Crystal; Space group; Functional; Result
NaV2SbO8; P-3; ML-r2SCAN shifted to the HSE06 gap; long-wavelength refractive-index anisotropy 0.047
I₁₂SnTb₇; P3; ML-r2SCAN+rVV10; in-plane electron effective mass m*ab 1.84 m0
AgCl₉F₃Rb₅; Pnma; ML-r2SCAN shifted to the HSE06 gap + spin-orbit coupling; direct contribution to the absorption coefficient at 589 nm 3.6 per μm
CCo₂SiSr; Cmcm; ML-r2SCAN meta-GGA; reflectance at a wavelength of 633 nm 49.0 %